Formula, Functional, Remark, Work of separation [J/m²]
film of Mo₂C(101) on Zr₅Te₄(110), ML-r²SCAN+rVV10, this method failed a lab check, 2.25
film of BaMg₂Sb₂(101̄1) on La₂O₂S(011̄1), ML-r²SCAN+rVV10, this method failed a lab check, 0.72
film of BiTaO₄(010) on AlGaN₂(100) [wurtzite (11-20)], ML-r²SCAN+rVV10, this method failed a lab check, 1.62
film of CdCN₂(011̄2) on InN(112̄0), ML-r²SCAN+rVV10, this method failed a lab check, 0.98
C2/c LaNbO4(010) on Pc Ag2ZnSiS4(010), ML-r²SCAN+rVV10, this method failed a lab check, 0.60
film of HfIr₃(110) on SrTe(100), ML-r²SCAN+rVV10, this method failed a lab check, 1.87
"film of Li₂S(110) on WB(112), coincidence cell 2", ML-r²SCAN+rVV10, this method failed a lab check, 1.21
film of TaC(100) on NiB(010), ML-r²SCAN+rVV10, this method failed a lab check, 2.26
film of NiSi₂(111) on BaAg₂(011), ML-r²SCAN+rVV10, this method failed a lab check, 1.51
"film of Sc₂Te₃(001) on GaAs(111)A, coincidence cell 3", ML-r²SCAN+rVV10, this method failed a lab check, 0.91
film of LiOH(001) on SrTe(100), ML-r²SCAN+rVV10, this method failed a lab check, 0.31
film of ThNi₂(101̄1) on BeSe(110), ML-r²SCAN+rVV10, this method failed a lab check, 1.41